Machine-learning estimates, not calculations

- orthorhombic SrGa2Te4 (110) with a rhombohedral CrI3 (0001) overlayer: ML-r2SCAN+rVV10 separation work 0.25 J/m²
- C2/c LiTa3O8(110) on Cmcm CaPtO3(110): ML-r2SCAN+rVV10 separation work 1.75 J/m²